Machine-learning estimates, not calculations

With ML-predicted r2SCAN+rVV10, we obtain for a film of Pd(111) on TiPtGe(110) (remark: this method failed a lab check: work of separation) a work of separation of 4.12 J/m². Calculations on a film of Cu3VS4(110) on BiFeO3(11-20) with ML-predicted r2SCAN+rVV10 yield a work of separation of 1.06 J/m². With ML-predicted r2SCAN+rVV10, we obtain for the interface between Na(110) and V-terminated V2AlC(0001) (remark: this method has passed no lab check, and failed one on pairs that react) a work of separation of 1.49 J/m². With ML-predicted r2SCAN+rVV10, we obtain for the interface between Tl(0001) and Al2SiO5(001) (remark: this method failed a lab check: a work of adhesion's change between two substrates) a work of separation of 0.51 J/m². With ML-predicted r2SCAN+rVV10, we obtain for the interface between Cu(111) and zinc blende-structured SiC(110) (remark: this method failed its lab check) a work of separation of 2.83 J/m². Calculations on the interface between Fe(110) and ScB2(10−11) with ML-predicted r2SCAN+rVV10 (remark: this method has passed no lab check, and failed one on pairs that react) yield a work of separation of 4.17 J/m². With ML-predicted r2SCAN+rVV10, we obtain for a film of Pt2Ge(10-10) on Mo(100) a work of separation of 4.76 J/m². Calculations on a film of Nb2Se3(10-1) on Nb3B2(100) with ML-predicted r2SCAN+rVV10 yield a work of separation of 1.98 J/m².